Machine-learning estimates, not calculations

zinc-blende InP (space group F-43m), C on P's site next to W on In's site
functional: ML-DFT-HSE06
remark: shallow levels aren't counted
(+1/+2) charge transition level above the VBM: 0.7 eV

WS2 (space group P63/mmc, no. 194), As hopping between interstitial positions, bulk 2H, q=+1
functional: estimated DFT-r2SCAN
migration barrier: 0.87 eV

CoSi2 (space group Fm-3m, no. 225), vacancy-assisted diffusion of substitutional Br on Co sites, fluorite-type
functional: surrogate DFT-r2SCAN
migration barrier: 2.86 eV

ZnO, Cu–Nb complex (Cu_Zn–Nb_Zn)
functional: ML-predicted DFT-HSE06
remark: shallow levels aren't counted
(+2/+3) charge transition level below the CBM: 1.29 eV